Estimated by a model fitted to DFT

Cl migration by the vacancy mechanism in GaN (P63mc) (wurtzite, on N's site, paired with a vacancy of N, charge +1) was studied in ML-estimated r²SCAN, where its migration barrier equals 4.36 eV.
Within ML-predicted HSE, a silicon–carbon defect pair (SiSc–CO) in bixbyite scandia is found to have a binding energy (positive if they attract) (C_O(+6) + Si_Sc(+1) → C_O–Si_Sc(+7)) of 0.09 eV.
Within ML-HSE, a silicon–boron defect pair (SiC–BC) in carbon (C) (Fd-3m, no. 227) is found to have a binding energy (positive if they attract) (B_C(-1) + Si_C(0) + h⁺ → B_C–Si_C(0)) of 0.29 eV.
Within ML-HSE, a chlorine–zinc defect pair (Cl<sub>i</sub>–Zn<sub>Al</sub>) in 2H-aluminum nitride (remark: shallow levels aren't counted) is found to have a transition level above valence band (+1/0) of 0.34 eV.
Within ML-predicted HSE, Na on Hf's site next to interstitial Mn in monoclinic HfO2 (P21/c) (remark: shallow levels aren't counted) is found to have a transition level above valence band (+1/0) of 2.02 eV.
V<sub>Si</sub>-mediated O<sub>Si</sub> diffusion in 3C-silicon carbide (q = -2) was studied in ML-HSE, where its migration barrier equals 4.98 eV.
An yttrium–lithium defect pair (YTi–LiTi) in tetragonal STO (I4/mcm, no. 140) was studied in estimated HSE, where its binding energy (positive if they attract) (Li_Ti(-3) + Y_Ti(-1) → Li_Ti–Y_Ti(-4)) equals -0.24 eV.
Within ML-predicted HSE, V<sub>Si</sub>-mediated Ca<sub>Si</sub> diffusion in diamond-cubic silicon (q = +2) is found to have a migration barrier of 2.28 eV.
Within ML-r²SCAN, H<sub>i</sub> migration in bulk 2H-molybdenum disulphide (q = -1) is found to have a migration barrier of 0.53 eV.
A lithium–scandium defect pair (Li<sub>i</sub>–Sc<sub>Zr</sub>) in ordered Hf<sub>0.5</sub>Zr<sub>0.5</sub>O<sub>2</sub> (Pc, no. 7) (ordered alloy) was studied in ML-estimated HSE, where its binding energy (positive if they attract) (Sc_Zr(-1) + Li_i(-1) → Sc_Zr–Li_i(-2)) equals 0.06 eV.
A lanthanum–lanthanum defect pair (LaB–LaB) in hexagonal boron nitride was studied in ML-HSE (remark: shallow levels aren't counted), where its transition level above valence band (+2/+1) equals 0.92 eV.
Within ML-estimated r²SCAN, V<sub>Si</sub>-mediated Se<sub>Si</sub> diffusion in C54 titanium disilicide is found to have a migration barrier of 0.97 eV.
Ga on As's site next to interstitial F in zinc-blende GaAs (F-43m) was studied in ML-HSE, where its binding energy (positive if they attract) (between neutral defects) equals 1.08 eV.
Within surrogate HSE, Be on Zr's site next to Zn on Zr's site in monoclinic ZrO2 (P21/c) is found to have a binding energy (positive if they attract) (Be_Zr(0) + Zn_Zr(-1) → Be_Zr–Zn_Zr(-1)) of 1.37 eV.
A gallium–iron defect pair (GaP–FeIn) in ZB indium(III) phosphide was studied in ML-HSE (remark: shallow levels aren't counted), where its transition level above valence band (0/-1) equals 0.89 eV.
Within surrogate HSE, an oxygen–phosphorus defect pair (O<sub>i</sub>–P<sub>O</sub>) in alpha-quartz silicon dioxide (P3<sub>2</sub>21, no. 154) is found to have a binding energy (positive if they attract) (P_O(0) + O_i(-1) → P_O–O_i(-1)) of 3.65 eV.